These calculated values have been blurred a little, so none is exact.

The value we adopt for the approximate r²SCAN E(Ge site, bulk Si0.75Ge0.25) − E(main interface site) of lead occupying germanium or silicon sites at the interface of silicon grown on (001)-oriented Si0.75Ge0.25 (1.66×10¹⁴ cm⁻²) (remark: the alloy is an ordered stand-in) is 0.08 eV.
Density functional theory with approximate r²SCAN puts the energy of the N-site substitutional defect in the fourth atomic layer on the GaN side, relative to the primary interface site for S_N at the AlN/GaN(0001) interface (2.85×10¹⁴ cm⁻²) at about 0.0 eV.
Property: E(Ge site, 6th atomic layer of Si0.25Ge0.75) − E(main interface site); system: S in place of Ge or Si at the interface of Ge on Si0.25Ge0.75(001) (1.59×10¹⁴ per cm²) (remark: the alloy is an ordered stand-in); approximate r²SCAN value: about 0.06 eV.
Applied to Fe in place of Ga or In at the interface of In0.5Ga0.5As on InP(001) (1.43×10¹⁴ per cm²), approximate HSE gives the E(Ga site, bulk In0.5Ga0.5As) − E(main interface site) as 0.09 eV.
Within approximate HSE, the energy of the impurity replacing Ga in the third atomic layer of GaAs with respect to the main interface site for Mn incorporated on Al or Ga sites at the Al0.25Ga0.75As/GaAs(001) heterojunction interface (1.56×10¹⁴ cm⁻²) comes to about 0.02 eV.
Here the dopant energy when replacing gallium in the seventh atomic layer on the GaAs side, referenced to the principal interface site for Zn incorporated on Al or Ga sites at the Al0.25Ga0.75As/GaAs(001) heterojunction interface (1.56×10¹⁴ cm⁻²) is given by approximate r²SCAN as -0.01 eV.
The table lists the approximate r²SCAN E(Ga site, bulk GaAs) − E(main interface site) for Ge incorporated on Al or Ga sites at the Al0.25Ga0.75As/GaAs(001) heterojunction interface (1.56×10¹⁴ cm⁻²) as 0.0 eV.
In approximate r²SCAN, the total energy with the impurity replacing Si in the interior of Si minus that with it at the main interface site associated with an interfacial C_Ge or C_Si defect in the Si0.75Ge0.25/Si(110) heterostructure (1.19×10¹⁴ cm⁻²) (remark: the alloy is an ordered stand-in) is about 0.1 eV.
Approximate r²SCAN puts the E(Al site, bulk Al0.5Ga0.5As) − E(main interface site) for Fe incorporated on Al or Ga sites at the Al0.5Ga0.5As/GaAs(001) heterojunction interface (1.56×10¹⁴ cm⁻²) at about 0.06 eV.
Based on approximate HSE, the energy at the substitutional site in the third Si atomic layer relative to the main interface site for an interfacial As_Ge or As_Si defect in the Si0.5Ge0.5/Si(110) heterostructure (1.19×10¹⁴ cm⁻²) (remark: the alloy is an ordered stand-in) is estimated at about 0.01 eV.
For reference, the approximate r²SCAN relative energy when substituting for Al in the first In0.5Al0.5As atomic layer (main interface site = 0) for Fe in place of Al, Ga or In at the interface of In0.5Al0.5As on In0.5Ga0.5As(001) (1.44×10¹⁴ per cm²) is about 0.04 eV.
The approximate r²SCAN data give the relative energy when substituting for Ge in the first Si0.5Ge0.5 atomic layer (main interface site = 0) for an interfacial As_Ge or As_Si defect in the Si0.5Ge0.5/Si(001) heterostructure (1.69×10¹⁴ cm⁻²) (remark: the alloy is an ordered stand-in) as 0.1 eV.
For Cd replacing Al, Ga or In at the interface of In0.5Al0.5P grown on (001) In0.5Ga0.5P (1.55×10¹⁴ cm⁻²), the ΔE (substituting for Ga in In0.5Ga0.5P atomic layer 2, relative to the main interface site) expected from approximate r²SCAN is about -0.03 eV.
Approximate r²SCAN site energy w.r.t. the main interface site (substitutional, 1st Si atomic layer) for an interfacial Al_Ge or Al_Si defect in the Si0.75Ge0.25/Si(001) heterostructure (1.69×10¹⁴ cm⁻²) (remark: the alloy is an ordered stand-in): 0.10 eV.
Checked the approximate r²SCAN ΔE (interstitial in Si bulk minus main interface site) for Br in an interfacial interstitial site of the Si0.5Ge0.5/Si(111) heterostructure (1.95×10¹⁴ cm⁻²) (remark: another sort of site lies lower; the alloy is an ordered stand-in) and got 0.25 eV.
In this work, the energy of the N-site substitutional defect in the fourth atomic layer on the GaN side, relative to the primary interface site for Te_N at the Al0.25Ga0.75N/GaN(0001) interface (2.85×10¹⁴ cm⁻²) at the approximate r²SCAN level is -0.01 eV.
We consider Ge on (111) Si with Tl substitution for either Ge or Si at the interface (1.95×10¹⁴ cm⁻²), for which the approximate HSE total energy with the impurity replacing Ge in the interior of Ge minus that with it at the main interface site is about 0.0 eV.
